Q: What does ML-r2SCAN meta-GGA give for Sc4RuPd3 (space group P4/mmm)?
A: The plasma frequency is 5.18 eV.